Estimated by a model fitted to DFT

{"compound": "zinc-blende GaAs", "system": "Zr on Ga's site next to interstitial Fe", "method": "ML-HSE06", "remark": "shallow levels aren't counted", "transition level for +2/+1 relative to the VBM [eV]": 0.4}
{"compound": "α-quartz SiO2", "system": "As on O's site next to interstitial C", "method": "ML-predicted HSE06", "remark": "shallow levels aren't counted", "thermodynamic charge transition level (+3/+2) from the valence band [eV]": 0.08}
{"compound": "zinc-blende ZnTe", "system": "nitrogen in place of one tellurium atom beside fluorine at a tellurium site", "method": "ML-predicted HSE06", "remark": "shallow levels aren't counted", "energy of the 0/-2 transition above the valence band top [eV]": 1.83}
{"compound": "wurtzite GaN", "space_group": "P63mc", "system": "1NN complex of the Mn-on-Ga substitution with Mn substituting for Ga", "method": "estimated HSE06", "remark": "shallow levels aren't counted", "thermodynamic +1/0 level above the valence band [eV]": 0.85}